Learned estimates of DFT results for known or invented materials (not calculations)

Q: What does ML-r2SCAN+rVV10 give for Tl₂WO₆ (111) (Pbcn)?
A: The surface energy is 0.9 J/m².

Task: estimate the ML-r²SCAN result for LuTaO₄ (100) (P2₁/c).
Answer: surface energy 1.1 J/m²

Q: What does ML-r²SCAN give for ScAg₂B₄ (150) (Immm)?
A: The surface energy is 1.5 J/m².

Task: estimate the ML-r²SCAN result for TiTaSe₄ (110) (Cm).
Answer: surface energy 0.3 J/m²

Task: estimate the ML-r²SCAN result for Hf₃TaMn₈ (112̄3) (R3m).
Answer: surface energy 2.3 J/m²

Task: estimate the ML-r²SCAN result for BaCaMgAlAu₄ (101̄1) (P3̄c1).
Answer: surface energy 0.8 J/m²

Task: estimate the ML-r²SCAN result for Cr₁₂SnIr₄N₃ (201) (Cmmm).
Answer: surface energy 2.1 J/m²

Task: estimate the ML-r²SCAN result for Sr₂ZrGeO₆ (100) (Fm3̄m).
Answer: surface energy 1.3 J/m²

Task: estimate the ML-r²SCAN result for La₃Pd₂Zn₉ (101) (Immm).
Answer: surface energy 1.1 J/m²

Q: What does ML-r2SCAN+rVV10 give for the (12-31) surface of Nb3AsSe3 (P63/m)?
A: The surface energy is 1.1 J/m².

Q: What does ML-r²SCAN give for Zn₃₂O₁₅Po₁₆S (100) (I4̄)?
A: The surface energy is 0.4 J/m².

Task: estimate the ML-r²SCAN result for the (201) surface of Hf2ZnGe2 (P4/mbm).
Answer: surface energy 1.2 J/m²